{"compound": "a-Ga0.32As0.04Se0.64", "method": "ML-r2SCAN with HSE06's shift", "remark": "a learned potential made the glass; this method failed a lab check", "estimated Tauc-plot optical bandgap [eV]": 1.5}
{"compound": "a-SiTaOxNy (Si:Ta = 98:2, O:N = 76:24)", "method": "ML-r2SCAN with HSE06's shift", "remark": "a learned potential made the glass; this method failed a lab check", "estimated Tauc-plot optical bandgap [eV]": 5.0}
{"compound": "a-ZrLaBOxNy (Zr:La:B = 70:20:10, O:N = 50:50)", "method": "ML-r2SCAN with HSE06's shift", "remark": "a learned potential made the glass; this method failed a lab check", "estimated Tauc-plot optical bandgap [eV]": 3.1}
{"compound": "a-Ba0.68Si0.32O1.32", "method": "ML-r2SCAN with HSE06's shift", "remark": "a learned potential made the glass; this method failed a lab check", "estimated Tauc-plot optical bandgap [eV]": 4.9}
{"compound": "amorphous Y66Nb28Al6 oxide", "method": "ML-r2SCAN with HSE06's shift", "remark": "a learned potential made the glass; this method failed a lab check", "estimated Tauc-plot optical bandgap [eV]": 4.6}
{"compound": "a-La0.92Zn0.08O1.46", "method": "ML-r2SCAN with HSE06's shift", "remark": "a learned potential made the glass; this method failed a lab check", "estimated Tauc-plot optical bandgap [eV]": 4.7}
{"compound": "a-Si0.45Al0.36Ge0.19O1.82", "method": "ML-r2SCAN with HSE06's shift", "remark": "a learned potential made the glass; this method failed a lab check", "estimated Tauc-plot optical bandgap [eV]": 5.4}
{"compound": "a-Sb0.34Se0.66", "method": "ML-r2SCAN with HSE06's shift", "remark": "a learned potential made the glass; this method failed a lab check", "estimated Tauc-plot optical bandgap [eV]": 1.3}
{"compound": "a-Ge0.14Sb0.32Se0.54", "method": "ML-r2SCAN with HSE06's shift", "remark": "a learned potential made the glass; this method failed a lab check", "estimated Tauc-plot optical bandgap [eV]": 1.1}
{"compound": "amorphous Sb15Zn20Te65", "method": "ML-r2SCAN with HSE06's shift", "remark": "a learned potential made the glass; this method failed a lab check", "estimated Tauc-plot optical bandgap [eV]": 0.8}
{"compound": "a-As0.19Te0.4Se0.41", "method": "ML-r2SCAN with HSE06's shift", "remark": "a learned potential made the glass; this method failed a lab check", "estimated Tauc-plot optical bandgap [eV]": 0.9}
{"compound": "a-Ge0.17Sb0.2Te0.22Se0.41", "method": "ML-r2SCAN with HSE06's shift", "remark": "a learned potential made the glass; this method failed a lab check", "estimated Tauc-plot optical bandgap [eV]": 1.1}